{"compound": "MnTa2Te6", "space_group": "No. 12", "system": "(20-1) surface plane", "method": "ML-r2SCAN+rVV10", "electron work function [eV]": 4.94}
{"compound": "a-Ba0.5Ta0.5O1.5N0.17 on a GaN substrate", "method": "ML-r2SCAN with hybrid band edges", "remark": "a learned potential made the glass; this method failed a lab check", "electron barrier height [eV]": 1.77}
{"compound": "Gd3CuO", "space_group": "No. 221", "method": "ML-r2SCAN, quasi-harmonic to first order", "α_V/3 at 300 K (r2SCAN) [ppm/K]": 12.0}
{"compound": "P3N3Br3F3", "space_group": "Cmc21", "method": "ML-HSE06", "predicted E_gap [eV]": 6.08}
{"compound": "MgNi2H3", "space_group": "No. 64", "method": "ML-r2SCAN", "predicted E_gap [eV]": 0.00}
{"compound": "Zr24AlV3GaFe3", "space_group": "Fmmm", "method": "ML-r2SCAN", "plasma energy [eV]": 1.90}
{"compound": "interface of SrZr0.25Hf0.75O3 with SrTiO3 grown on Sr0.5Pb0.5SnO3(001)", "method": "an ML model of a dielectric-dependent hybrid with spin–orbit coupling", "remark": "this method failed a lab check", "E_v(SrZr0.25Hf0.75O3) - E_v(SrTiO3) [eV]": -0.91}
{"compound": "Mg2Ag3Al", "space_group": "No. 65", "method": "ML-r2SCAN", "G-modulus [GPa]": 36.0}
{"compound": "hexagonal GdInO3", "method": "ML-r2SCAN", "electronic contribution to the dielectric constant": 4.20}
{"compound": "DyMg2", "space_group": "No. 194", "system": "(20-27) surface plane", "method": "ML-r2SCAN", "electron work function [eV]": 3.45}
{"compound": "In3Si/a-Al2O3", "method": "ML-r2SCAN", "remark": "a learned potential made the glass", "unrelaxed work of separation [J/m2]": 0.57}
{"compound": "Al2GeO5", "space_group": "No. 63", "method": "ML-DD-r2SCANH with spin-orbit coupling", "predicted E_gap [eV]": 7.81}
{"compound": "UTc5", "space_group": "No. 189", "method": "ML-r2SCAN", "predicted E_gap [eV]": 0.00}
{"compound": "BaAl2Se4", "space_group": "No. 70", "system": "Mn_Al defect", "method": "ML-r2SCAN+rVV10 with HSE06 band edges", "remark": "further charges may be stable", "trap level E_t − E_v (+/0) [eV]": 0.66}
{"compound": "YRuIrP2", "space_group": "I-4m2", "method": "ML-PBEsol", "heat of formation [eV per atom]": -1.08}
{"compound": "a-Er0.5Al0.5O0.91N0.39 on a 4H-SiC substrate", "method": "ML-r2SCAN with hybrid band edges", "remark": "a learned potential made the glass; this method failed a lab check; 4f levels left out", "electron barrier height [eV]": 0.26}
{"compound": "interface of Al0.0625Ga0.9375As0.5P0.375Sb0.125 with In0.25Al0.75P grown on GaAs(001)", "method": "ML-HSE06 with spin–orbit coupling", "remark": "this method failed a lab check", "E_c(In0.25Al0.75P) - E_c(Al0.0625Ga0.9375As0.5P0.375Sb0.125) [eV]": -0.30}
{"compound": "Zr2Ag2Al", "space_group": "No. 127", "method": "ML-r2SCAN", "plasma energy [eV]": 2.90}
{"compound": "SrAcAlTiO6", "space_group": "P21/m", "method": "ML-PBE0", "remark": "without LO-TO splitting", "top zone-centre optical mode [cm⁻¹]": 815}
{"compound": "Nd2V2O4(SeO3)4·H2O", "space_group": "C2/c", "method": "ML-r2SCAN", "G-modulus [GPa]": 29.6}
{"compound": "Re3MgB3", "space_group": "No. 63", "system": "(110) surface plane", "method": "an ML model of the study of adsorption in HSE06 (starting from r2SCAN's structures)", "HSE06 ΔE_ads(S) [eV]": -2.45}
{"compound": "non-crystalline Ge–Sn–Ga–In–O (13.5 at.% Ge, 13.2 at.% Sn, 6.2 at.% Ga, 1.7 at.% In and 65.3 at.% O)", "method": "ML-r2SCAN+rVV10", "remark": "a learned potential made the glass", "density [g cm⁻³]": 5.47}
{"compound": "Tl3Ni2PaO6", "space_group": "No. 12", "method": "ML-HSE06", "electronic contribution to the dielectric constant": 6.87}
{"compound": "LiTa2Ni2PdRh2", "space_group": "Pm", "method": "ML-r2SCAN", "predicted E_gap [eV]": 0.00}
{"compound": "P-6m2 NbN(10-10) on P-43m Cu3NbSe4(100)", "method": "ML-r2SCAN+rVV10 with HSE06 band edges", "remark": "this method failed a lab check", "Schottky barrier height for electrons [eV]": 1.70}
{"compound": "Mo5N4", "space_group": "No. 160", "method": "ML-r2SCAN", "predicted E_gap [eV]": 0.00}
{"compound": "TaRu/a-HfO2", "method": "ML-r2SCAN", "remark": "a learned potential made the glass", "unrelaxed work of separation [J/m2]": 3.02}
{"compound": "K2CuMn2(SH)S3", "space_group": "No. 26", "system": "(112) surface plane", "method": "ML-r2SCAN", "IP [eV]": 4.01}
{"compound": "RuAl(110) on zircon-structured HfSiO4(101)", "method": "ML-r2SCAN+rVV10", "remark": "this method failed a lab check", "ideal work of separation [J/m2]": 1.43}
{"compound": "ZnMn2SnO6", "space_group": "No. 146", "method": "ML-r2SCAN+U", "m_h* [m_0]": 1.24}
{"compound": "YbPdCu4", "space_group": "No. 216", "method": "ML-r2SCAN", "G-modulus [GPa]": 47.0}
{"compound": "C21H13BrO", "space_group": "No. 2", "method": "ML-r2SCAN+rVV10", "electron effective mass m* [m_0]": 6.0}